Estimates from a network trained on simulations for known or invented materials (not simulated directly).

We ran ML-r2SCAN+rVV10 on monolayer phosphorene on Bi(0001) and found that its energy per unit area to separate the interface into unrelaxed slabs is 0.36 J m-2.
When the CoSi$_{2}$(110)/single-layer SnO contact is calculated with ML-r2SCAN+rVV10, the energy per unit area to separate the interface into unrelaxed slabs is 1.43 J m-2.